These calculated values have been blurred a little, so none is exact

According to approximate HSE, B_{C}–N_{C} in zinc-blende SiC has a binding energy (positive if they attract) (Fermi level at the valence band's top) of -0.11 eV.

At the approximate HSE level, Ga_{Al}–Si_{Al} in sapphire (Al2O3) shows a binding energy (positive if they attract) (Ga_Al(0) + Si_Al(-1) → Ga_Al–Si_Al(-1)) of 0.53 eV.